| Compound | Space group | Functional | Valence-band spin-splitting constant [eV Å] |
|---|---|---|---|
| Li<sub>2</sub>ZnCl<sub>4</sub> | Fd-3m | ML-r2SCAN+SOC | 0.0000 |
| Sr<sub>3</sub>Lu<sub>2</sub>MoO<sub>9</sub> | P-3m1 | ML-r2SCAN+SOC | 0.0000 |
| NaK2F3 | P-3m1 | ML-r2SCAN+SOC | 0.0000 |
| LaBi7S12 | P21/m | ML-r2SCAN+SOC | 0.0000 |
| ordered Ca<sub>3</sub>As<sub>1.5</sub>P<sub>0.5</sub> | P2<sub>1</sub>/c | ML-r2SCAN+SOC | 0.0000 |
| ordered K<sub>1.5</sub>RbNa<sub>0.5</sub>VO<sub>4</sub> | P2<sub>1</sub>/m | ML-r2SCAN+SOC | 0.0000 |
| K3GdAs2S8 | P2 | ML-r2SCAN+SOC | 0.0732 |
| Li<sub>4</sub>B<sub>2</sub>O<sub>5</sub> | C2/c | ML-r2SCAN+SOC | 0.0000 |
| Ca<sub>6</sub>N<sub>2</sub>PCl<sub>3</sub> | C2/m | ML-r2SCAN+SOC | 0.0000 |
| Ca3SeO6 | R-3 | ML-r2SCAN+SOC | 0.0000 |
| BiCdSe<sub>2</sub>Br | C2/m | ML-r2SCAN+SOC | 0.0000 |
| Fr<sub>2</sub>HgF<sub>4</sub> | I4/mmm | ML-r2SCAN+SOC | 0.0000 |
| SeCF | P2<sub>1</sub>/c | ML-r2SCAN+SOC | 0.0000 |
| RbAuPSe<sub>2</sub>Sb | C2/m | ML-r2SCAN+SOC | 0.0000 |
| Cs<sub>2</sub>LiAl<sub>3</sub>F<sub>12</sub> | P2<sub>1</sub> | ML-r2SCAN+SOC | 0.0791 |
| AlF<sub>3</sub> | Cmcm | ML-r2SCAN+SOC | 0.0000 |